{"formula": "As7Ge25S25Se33Si10 glass", "xc": "an ML model of a learned potential", "mass density [g/cm³]": 3.49}
{"formula": "SiTaMgOxNy glass (Si:Ta:Mg = 53:29:18, O:N = 75:25)", "xc": "an ML model of a learned potential", "mass density [g/cm³]": 4.39}
{"formula": "Si0.85Ta0.15O2.075 glass", "xc": "an ML model of a learned potential", "mass density [g/cm³]": 2.93}
{"formula": "Te0.75Ge0.25 glass", "xc": "an ML model of a learned potential", "mass density [g/cm³]": 5.33}
{"formula": "Ge26S28Sb8Si17Te21 glass", "xc": "an ML model of a learned potential", "mass density [g/cm³]": 3.73}
{"formula": "Al0.54Ta0.25Si0.14Sr0.07O1.785 glass", "xc": "an ML model of a learned potential", "mass density [g/cm³]": 4.35}
{"formula": "S29Sb20Se51 glass", "xc": "an ML model of a learned potential", "mass density [g/cm³]": 4.20}
{"formula": "amorphous Al37As32Sc31 oxide", "xc": "an ML model of a learned potential", "mass density [g/cm³]": 3.54}